Machine-learning estimates, not calculations

At the ML-predicted HSE06 level, a complex of interstitial Li and interstitial Cu in baddeleyite-type HfO2 (remark: shallow levels aren't counted) shows a (+3/+2) defect level above the top of the valence band of 2.11 eV.

According to estimated HSE06, a complex of a Si dopant on a Mo site and Mo on the S site in 2H-MoS2 (P63/mmc) has a complex binding energy (energy cost of separating the pair) for (Mo(S)-Si(Mo))^{-2} from Mo(S)^{0} + Si(Mo)^{-2} of 0.6 eV.

At the estimated HSE06 level, a complex of interstitial N and an As dopant on a P site in zinc-blende InP (remark: shallow levels aren't counted) shows a (0/−1) defect level above the top of the valence band of 0.96 eV.

According to surrogate HSE06, a complex of a Sc dopant on a Be site and a Nb dopant on a Be site in wurtzite BeO (P63mc) has a complex binding energy (energy cost of separating the pair) for (Nb(Be)-Sc(Be))^{+2} from Nb(Be)^{+1} + Sc(Be)^{+1} of -0.33 eV.